| Compound | Symmetry | Case | Functional | Result |
|---|---|---|---|---|
| Y2RuAuAl4 | Amm2 | - | ML-DFT-r2SCAN | lowest plasma frequency 2.71 eV |
| Ta3V3IrRu | Pmm2 | - | ML-DFT-r2SCAN | cohesive energy with spin-orbit coupling 6.59 eV/atom |
| Ca10Sb2Pd3O18 | P2_1 | 300 K | ML-DFT-r2SCAN | four phonon percent of heat carrying phonons scattering 10.5 |
| Rb2NaHoCl6 | R3m | - | ML-r2SCAN and r2SCAN+rVV10 | refractive index 1.598 |